Machine-learning estimates, not calculations

According to estimated r2SCAN+rVV10, VB(111) on top of AlB2(0001) has a work per unit area to separate the interface into two free surfaces of 4.25 J m⁻². At the estimated r2SCAN+rVV10 level, Ta2Se(001) on top of NiGe(001) shows a work per unit area to separate the interface into two free surfaces of 0.71 J m⁻². At the estimated r2SCAN+rVV10 level, the NbO(110)–Cu3Au(111) interface (remark: this method has passed no lab check, and failed one on pairs that react) shows a reversible work per unit area to separate the interface into two free surfaces of 2.99 J m⁻². At the estimated r2SCAN+rVV10 level, MgAl2C2(10-11) on top of RbTbSe2(10-11) shows a work per unit area to separate the interface into two free surfaces of 0.56 J m⁻². According to estimated r2SCAN+rVV10, Zn2SnO4(011) [spinel (111)] on top of Sc2O2S(0001) has a work per unit area to separate the interface into two free surfaces of 2.01 J m⁻². At the estimated r2SCAN+rVV10 level, Fm-3m CeO2(111) on I4/mmm Ca4Sb2O(001) shows a work per unit area to separate the interface into two free surfaces of 0.95 J m⁻². According to estimated r2SCAN+rVV10, Ta(100) on top of Nb3S4(10-10) has a work per unit area to separate the interface into two free surfaces of 3.04 J m⁻². At the estimated r2SCAN+rVV10 level, Ti3Se4(11-20) on top of TiSi2(010) (Cmcm) shows a work per unit area to separate the interface into two free surfaces of 1.89 J m⁻². At the estimated r2SCAN+rVV10 level, Fm-3m PrH2(110) on Cc Cu2SiSe3(010) (remark: this method failed a lab check: work of separation) shows a work per unit area to separate the interface into two free surfaces of 1.69 J m⁻². According to estimated r2SCAN+rVV10, Co2FeAl(110) on top of Pt2Si(112) has a work per unit area to separate the interface into two free surfaces of 4.34 J m⁻². At the estimated r2SCAN+rVV10 level, ZrGeO4(001) on top of CuCrO2(11-20) shows a work per unit area to separate the interface into two free surfaces of 1.06 J m⁻². According to estimated r2SCAN+rVV10, Ta(110) on Pd2Si(0001) (Fe2P structure) (remark: this method has passed no lab check, and failed one on pairs that react) has a reversible work per unit area to separate the interface into two free surfaces of 4.08 J m⁻².